Estimates for ideal, clean interfaces

ML-r2SCAN+rVV10 predicts that the hexagonal MgB2(10-10)/orthorhombic Mo2C(101) interface has a work of separation of 5.7 J/m². ML-r2SCAN+rVV10 gives the face-centered cubic Pd(100)/mullite-type Bi2Al4O9(001) interface (remark: this method failed a lab check: work of separation) a work of separation of 1 J/m². ML-r2SCAN+rVV10 gives I4/mcm Ta5Si3(101) on Pbca HfO2(011) (remark: this method failed a lab check: work of separation) a work of separation of 2.3 J/m². ML-r2SCAN+rVV10 predicts that the tetragonal Ir3Si(001)/orthorhombic Sn2S3(001) interface (remark: this method failed a lab check: work of separation) has a work of separation of 1.9 J/m². ML-r2SCAN+rVV10 gives the hexagonal NbAu2(11-20)/monoclinic Bi2Se3O10(110) interface (remark: this method failed a lab check: work of separation) a work of separation of 2.6 J/m². ML-r2SCAN+rVV10 gives the cubic Ir3Ge7(110)/hexagonal AuSn(0001) interface a work of separation of 2.1 J/m². ML-r2SCAN+rVV10 predicts that Sc(0001) deposited on ilmenite-type MgTiO3(0001) (remark: this method failed a lab check: a work of adhesion's change between two substrates) has a work of separation of 2.6 J/m². ML-r2SCAN+rVV10 gives I4/mmm Pr2O2Te(101) on Pnma SrGd2O4(100) a work of separation of 1.1 J/m². ML-r2SCAN+rVV10 predicts that the orthorhombic ZnCl2(010)/cubic PbSe(100) interface has a work of separation of 0.6 J/m². ML-r2SCAN+rVV10 predicts that the orthorhombic RuGa2(001)/cubic KMgF3(100) interface has a work of separation of 0.6 J/m². ML-r2SCAN+rVV10 gives Amm2 KNbO3(010) on Fm-3m SrF2(110) a work of separation of 0.9 J/m². ML-r2SCAN+rVV10 predicts that the CuAu-I-type MnPt(001)/cubic ZnGa2O4(100) interface (remark: this method failed a lab check: work of separation) has a work of separation of 2.9 J/m².